Estimates, from a fitted model

For each compound: ML-estimated shear modulus μ [gigapascals]; ML-estimated thermal conductivity κ [W/(cm K)]; ML-estimated formation enthalpy [eV per atom]; ML-estimated Debye characteristic temperature [K]; ML-estimated compression modulus [GPa]
Ni₂O: 56 0.239 -0.62 390 179
CuNi2(VO4)2: 51 0.0299 -1.84 480 109
FeTaZr: 60 0.102 -0.20 290 161
Zr₂BaAs: 32 0.0499 -0.83 230 61
Ta₂ErBa₃O₉: 80 0.0230 -3.47 400 145
InZr₄N₃: 100 0.101 -1.57 460 190
Cr₃SiI₃O₅: 30 0.0272 -1.85 290 53
Hg2O5W: 27 0.0151 -1.35 210 64
Bi₂Be₃: 28 0.071 0.12 230 60
GaTi₃N₂: 120 0.083 -1.45 630 209
AuBFe0.1Mo0.9: 90 0.166 -0.14 350 238
AlZr₄N₃: 110 0.105 -1.58 540 195
TaC0.891Ga0.099 (space group Fm-3m): 170 0.177 -0.68 490 292
Pd₂Zr: 38 0.177 -0.77 240 151
FeRuZr: 70 0.136 -0.35 370 184
Na4MgO3: 31 0.055 -1.86 490 57
Ca₂.₄₇Tm₁.₅₃Bi₃: 26 0.0148 -0.97 190 45.1
HfSO₅: 46 0.055 -2.51 400 93
YSn₂Os₂: 51 0.126 -0.28 240 135
Mg₀.₉₇Cd₀.₀₃: 18 1.02 -0.01 380 35.5
SnPrIn: 31 0.102 -0.69 220 57
ZrTl2Te3: 15 0.0055 -0.67 140 24.8
Ti₃Si₀.₃₉Sn₀.₆₁C₂: 120 0.313 -0.87 670 170
Sm₀.₃₅Mn₁.₆₅Ni₇: 77 0.257 -0.17 410 164
Ta₀.₈Nb₀.₂C₀.₉₉: 220 0.474 -0.74 620 336
Sm2Ge2O7: 57 0.0256 -2.91 440 139
SiAlCr: 100 0.079 -0.27 640 132
PdB₄: 120 0.424 -0.14 690 220
LiY5O8: 63 0.0322 -3.70 480 129
Ba0.33Ca0.67FeO2: 52 0.0255 -2.34 400 98
Tm₂Sr₂O₅: 62 0.0202 -3.59 380 113
Sm2CdGe2: 50 0.126 -0.80 290 77